Approximate values: calculated results with some random noise added.

Approximate HSE06 + spin-orbit coupling | the MgTe₀.₁₈₇₅S₀.₈₁₂₅/ZnTe₀.₃₇₅Se₀.₆₂₅ heterojunction grown on MgS₀.₁₈₇₅Se₀.₈₁₂₅(001) | barrier height for holes going from the first layer to the second layer | about -0.90 eV
As for O on F's site next to a vacancy of Ca in CaF2 (Fm-3m) (remark: the host may rearrange around O_F–v_Ca(-1); O_F–v_Ca can rearrange into a lower defect; the host may rearrange around O_F(+1)), the pair binding energy for O_F• + V_Ca′′ -> (O_F–V_Ca)′ (> 0 is attractive) with approximate DFT-r2SCAN comes out at 1.90 eV.
Result for H_i at the In₀.₅Al₀.₅As/In₀.₅Ga₀.₅As(001) heterointerface (1.44×10¹⁴ cm⁻²), approximate DFT-r2SCAN level, segregation energy from bulk In₀.₅Ga₀.₅As: about 0.01 eV.
The short answer is that the approximate DFT-HSE06 E_m (3D) for vacancy-assisted diffusion of substitutional sulfur on arsenic sites in gallium monoarsenide (GaAs) (+2 charge state) (remark: The guest and the vacancy have formal charges of one sign, so they may repel, and be kept together only by the definition) is about 2.6 eV.
Approximate DFT-HSE06 pair binding energy for neutral pair from neutral constituents (> 0 is attractive) for a pair made of a nitrogen atom occupying an oxygen lattice site and a magnesium-site vacancy in magnesium monoxide (MgO) (remark: N_O–v_Mg can rearrange into a lower defect): 2.2 eV.
Note on B vacancy in h-BN (P63/mmc) (remark: v_B can rearrange into a lower defect): trap level E_t − E_v (-2/-1) with approximate DFT-r2SCAN is about 3.5 eV.
Q: What is the approximate DFT-r2SCAN unrelaxed W_sep for a-HfO₂ with a largely disordered TiTl metal gate, with 4.5 interfacial O atoms per nm² (remark: a learned potential made the glass)? A: about 3.40 J/m2.
The approximate PBE0 value of the pair binding energy for V_O• + V_O• -> (V_O–V_O)•• (> 0 is attractive) for an oxygen divacancy in monoclinic zirconium(IV) oxide (P2₁/c, No. 14) is 0.06 eV.
We report the approximate DFT-r2SCAN segregation energy normalised per defect for a Σ3(111) grain boundary in Mo with C in hole 3, in a 2-fold cell as -1.10 eV.
With approximate DFT-HSE06, the trap level E_t − E_v (+1/+2) for Ga on Zr's site next to Hf on Zr's site in monoclinic ZrO2 (P21/c) (remark: the host may rearrange around Ga_Zr–Hf_Zr(+1); the host may rearrange around Ga_Zr–Hf_Zr(+2)) is about 0.10 eV.
Approximate r2SCAN (VASP, on a learned potential's structure, cutoff ev: 450, mesh ang: 32, semicore: True) predicts the segregation energy normalised per defect for a (11-23) grain boundary in Ru with P in hole 2 to be -2.02 eV.
When interfacial H_i in GaAs/Ge(110) (1.46×10¹⁴ cm⁻²) (remark: another sort of site lies lower) is treated with approximate DFT-r2SCAN, the energy of an interstitial at the interface relative to the main interface site is 0.01 eV.
As for CaO(110) covered by NiAl(110), the E_c − E_F at the interface with approximate r2SCAN+rVV10 with HSE06 band edges comes out at about 1.4 eV.
For S for Si in plane 1 (site 3, with 1 Hf and 4 Si as neighbours) at a contact of amorphous Hf0.50Si0.50 on Si, sample 4, approximate HSE06 + spin-orbit coupling gives the n-SBH change as 0.01 eV.
This section concerns Ti on Hf's site next to a vacancy of O in HfSiO4 (I41/amd) (remark: some electrons of Ti_Hf–v_O(-3) may be the host's own; some electrons of v_O(-3) may be the host's own), whose pair binding energy for Fermi energy at the conduction band edge (> 0 is attractive) in approximate DFT-HSE06 is about -1.1 eV.
